Estimates, from a fitted model

the rubidium yttrium barium selenide RbYBaSe3 (Cmcm, #63) | ML-estimated band gap | 2.89 electron-volts
Near room temperature, the ML-estimated band gap of Se0.8Br0.2 is 1.0 eV.
IIRC the ML-estimated band gap of the iron molybdenum fluoride FeMoF6 is around 1.75 eV.
Table 1. Selected properties of Ca0.92Ba0.08La2Ti3O10. ML-estimated energy gap: 3.3 eV
Mg2AsN3 -> ML-estimated band gap: 3.7 electron volts
The ML-estimated energy gap of the cesium hafnium tungsten oxide CsHf0.27W1.73O6 (room temperature) is 3.24 electronvolts.
Panel (b): Ba2CoO12, room-temperature ML-estimated band gap 3.37 eV.
Q: What is the ML-estimated band-gap energy of CsTl(SbSe4)2?
A: 1.00 electron volts.
In what follows, the ML-estimated band gap of NiO0.72F0.28 is taken as 3.8 electron volts.
Note that the room-temperature ML-estimated band gap energy of Ge0.08Si0.92P is 1.92 eV.
the magnesium manganese selenide Mg0.1Mn0.9Se -> ML-estimated band gap: 3.39 eV
the thallium aluminum sulfide TlAlS2 is associated with an ML-estimated bandgap of 2.3 eV.
# ML-estimated bandgap of scandium bromide: 3.9 electron-volts
ML-estimated band gap energy (Nd4S3O4): 2.59 eV
What's the ML-estimated band gap of LaCu0.4Te1.2Se0.8? It's 0.38 eV.
GaS8 (room temperature) — ML-estimated band gap energy: 2.9 eV